Surrogate-model predictions

With ML-r2SCAN+rVV10, we obtain for RbO(011) on Ba3P2O8(0001) an interfacial work of separation of 0.34 J m⁻².
With ML-r2SCAN+rVV10, we obtain for the interface between Pt(001) and Ti-terminated TiB2(0001) (remark: this method has passed no lab check, and failed one on pairs that react) an interfacial work of separation of 7.16 J m⁻².
With ML-r2SCAN+rVV10, we obtain for Pt2B(0001) on ZrNi3(10-10) an interfacial work of separation of 4.45 J m⁻².
With ML-r2SCAN+rVV10, we obtain for Ni3P(110) on GaSb(100) (remark: this method failed a lab check: work of separation) an interfacial work of separation of 1.53 J m⁻².